At the ML-r²SCAN level, the (2-1-11) surface of K2Nb6Ag3Cl7O14 in P3 shows an IP of 6.57 eV.
At the ML-r2SCAN+rVV10 level, a neutral Fe vacancy in In2Fe2SeS3 in I-42d (Fe-rich) shows a ΔE<sub>f</sub> of 1.18 eV.
At the ML-r²SCAN level, amorphous Si74Nd26 oxide (remark: a learned potential made the glass) shows a predicted electronic band gap taking tail states into account of 4.59 eV.
According to ML-r²SCAN, Ca2SnO4 in Pbam has an isotopically pure average lattice thermal conductivity at 300 K (r2SCAN, BTE) of 11.9 W/m-K.